Machine-learning estimates, not calculations

{"formula": "ScPt(110) on molybdenum trioxide (100)", "xc": "ML-predicted r²SCAN+rVV10", "remark": "this method failed a lab check: work of separation", "work of separation (WoS) [J m⁻²]": 2.4}
{"formula": "P-3m1 Co2AlSi2(11-20) on P-6m2 WC(10-10)", "xc": "ML-predicted r²SCAN+rVV10", "work of separation (WoS) [J m⁻²]": 3.9}
{"formula": "GeAsSe(001) on rubidium calcium fluoride (100)", "xc": "ML-predicted r²SCAN+rVV10", "work of separation (WoS) [J m⁻²]": 0.3}
{"formula": "F-43m CdS(110) on P-43m Cu3TaSe4(110)", "xc": "ML-predicted r²SCAN+rVV10", "work of separation (WoS) [J m⁻²]": 0.7}
{"formula": "ruthenium diarsenide (101) on potassium hydride (100)", "xc": "ML-predicted r²SCAN+rVV10", "work of separation (WoS) [J m⁻²]": 0.7}
{"formula": "strontium(111) coating on TiAl-terminated Ti3AlN(001)", "xc": "ML-predicted r²SCAN+rVV10", "remark": "this method has passed no lab check, and failed one on pairs that react", "interfacial cleavage energy [J m⁻²]": 1.4}
{"formula": "barium calcium tungstate (001) on rhodium(III) sulfide (100)", "xc": "ML-predicted r²SCAN+rVV10", "work of separation (WoS) [J m⁻²]": 1.3}
{"formula": "platinum(100) on cubic lanthanum aluminate (100)", "xc": "ML-predicted r²SCAN+rVV10", "remark": "this method failed a lab check: work of separation", "work of separation (WoS) [J m⁻²]": 1.9}
{"formula": "Mo3B2(110) on Pm(0001)", "xc": "ML-predicted r²SCAN+rVV10", "work of separation (WoS) [J m⁻²]": 3.7}
{"formula": "CoGa(111) on zirconium monogermanide (010)", "xc": "ML-predicted r²SCAN+rVV10", "work of separation (WoS) [J m⁻²]": 3.7}
{"formula": "TbHg(110) on thallium chloride (110)", "xc": "ML-predicted r²SCAN+rVV10", "remark": "this method failed a lab check: work of separation", "work of separation (WoS) [J m⁻²]": 1.3}
{"formula": "titanium aluminide (101) on PtCoO2(0001)", "xc": "ML-predicted r²SCAN+rVV10", "work of separation (WoS) [J m⁻²]": 7.4}
{"formula": "ruthenium aluminide (110) coating on molybdenum disilicide (001)", "xc": "ML-predicted r²SCAN+rVV10", "remark": "this method has passed no lab check, and failed one on pairs that react", "interfacial cleavage energy [J m⁻²]": 4.2}
{"formula": "Nb3Au(100) on LiGa(111)", "xc": "ML-predicted r²SCAN+rVV10", "work of separation (WoS) [J m⁻²]": 2.2}
{"formula": "Nb3Se4(10-10) on AlGaAs2(100) [zincblende (110)]", "xc": "ML-predicted r²SCAN+rVV10", "remark": "this method failed a lab check: work of separation", "work of separation (WoS) [J m⁻²]": 1}
{"formula": "TiAlN2(001) [rock salt (100)] on titanium aluminide (001)", "xc": "ML-predicted r²SCAN+rVV10", "work of separation (WoS) [J m⁻²]": 4.9}
{"formula": "trinickel phosphide (110) on dicobalt boride (101)", "xc": "ML-predicted r²SCAN+rVV10", "work of separation (WoS) [J m⁻²]": 3.8}
{"formula": "LaCd(100) on calcium fluoride (111)", "xc": "ML-predicted r²SCAN+rVV10", "remark": "this method failed a lab check: work of separation", "work of separation (WoS) [J m⁻²]": 0.6}
{"formula": "LuPd(110) on titanium disilicide (111) [Fddd]", "xc": "ML-predicted r²SCAN+rVV10", "work of separation (WoS) [J m⁻²]": 2.8}
{"formula": "P63/mmc Ru(0001) on Fm-3m Cu(111)", "xc": "ML-predicted r²SCAN+rVV10", "work of separation (WoS) [J m⁻²]": 3.9}
{"formula": "Cmcm ZrSi2(010) on Cmcm ZrSi(111)", "xc": "ML-predicted r²SCAN+rVV10", "work of separation (WoS) [J m⁻²]": 3}
{"formula": "sodium(110) on potassium(111)", "xc": "ML-predicted r²SCAN+rVV10", "work of separation (WoS) [J m⁻²]": 0.3}
{"formula": "antimony trisulfide (100) on Sr3BiN(100)", "xc": "ML-predicted r²SCAN+rVV10", "work of separation (WoS) [J m⁻²]": 1}
{"formula": "iridium(110) on NbPd3(101)", "xc": "ML-predicted r²SCAN+rVV10", "work of separation (WoS) [J m⁻²]": 6.2}
{"formula": "tetragonal molybdenum dioxide (101) on beryllium telluride (110)", "xc": "ML-predicted r²SCAN+rVV10", "remark": "this method failed a lab check: work of separation", "work of separation (WoS) [J m⁻²]": 0.9}
{"formula": "aluminum(110) on magnesium silicon arsenide (101)", "xc": "ML-predicted r²SCAN+rVV10", "remark": "this method failed a lab check: work of separation", "work of separation (WoS) [J m⁻²]": 1.1}
{"formula": "I4/mcm Nb5Si3(101) on Pbcn Rh2O3(100)", "xc": "ML-predicted r²SCAN+rVV10", "remark": "this method failed a lab check: work of separation", "work of separation (WoS) [J m⁻²]": 3.9}
{"formula": "thallium(0001) on dihafnium silicide (211)", "xc": "ML-predicted r²SCAN+rVV10", "work of separation (WoS) [J m⁻²]": 1.8}
{"formula": "Imm2 Cu2GeTe3(010) on P212121 BaSiO3(001)", "xc": "ML-predicted r²SCAN+rVV10", "remark": "this method failed a lab check: work of separation", "work of separation (WoS) [J m⁻²]": 0.3}
{"formula": "dititanium carbide (100) on tantalum nitride (10-10) [P-6m2]", "xc": "ML-predicted r²SCAN+rVV10", "work of separation (WoS) [J m⁻²]": 2.5}
{"formula": "tantalum phosphide (101) on Na2HgO2(001)", "xc": "ML-predicted r²SCAN+rVV10", "remark": "this method failed a lab check: work of separation", "work of separation (WoS) [J m⁻²]": 1.2}
{"formula": "Pnma Ni2Ge(101) on P-3m1 Hf2N2S(01-11)", "xc": "ML-predicted r²SCAN+rVV10", "remark": "this method failed a lab check: work of separation", "work of separation (WoS) [J m⁻²]": 1.6}